1. AlMo3 [Immm]: ML-DFT (r2SCAN) transverse elastic wave velocity vt 3.66 km s⁻¹
2. SrMg6In6 [Immm]: ML-DFT (r2SCAN) transverse elastic wave velocity vt 2.32 km s⁻¹
3. RaCrCuAs2F2 [R3]: ML-DFT (r2SCAN) transverse elastic wave velocity vt 2.05 km s⁻¹
4. Ir4InCa12 [Im-3]: ML-r²SCAN+rVV10 transverse elastic wave velocity vt 1.96 km s⁻¹
5. Ac2Te3 [R-3]: ML-r²SCAN+rVV10 transverse elastic wave velocity vt 1.48 km s⁻¹
6. Ga16Ag3Ru [I4_1/amd]: ML-DFT (r2SCAN) transverse elastic wave velocity vt 1.90 km s⁻¹
7. La5Co2Cu4Rh4 [P4/n]: ML-DFT (r2SCAN) transverse elastic wave velocity vt 1.77 km s⁻¹
8. SrRhAs [P-62m]: ML-DFT (r2SCAN) transverse elastic wave velocity vt 2.45 km s⁻¹
9. Sn5AuRu4 [P4/mmm]: ML-DFT (r2SCAN) transverse elastic wave velocity vt 2.01 km s⁻¹
10. O3SrZn4 [P4/mmm]: ML-DFT (r2SCAN) transverse elastic wave velocity vt 2.40 km s⁻¹
11. Ag2GeHfS4 [Pmn2_1]: ML-DFT (r2SCAN) transverse elastic wave velocity vt 1.51 km s⁻¹
12. Hf3Mg2 [P4_2/mnm]: ML-DFT (r2SCAN) transverse elastic wave velocity vt 2.14 km s⁻¹